Machine-learning estimates, not calculations

ML-estimated HSE06 run on monoclinic HfO2, Ni at an interstitial site next to substitutional Y on the Hf site (remark: shallow levels aren't counted) finished: transition level above valence band (+2/+1) = 1.31 eV